According to ML-r2SCAN, SnGe2Te6 (space group C2/m) has an ε_2 at 5 eV excluding the intraband (Drude) term of 7.01.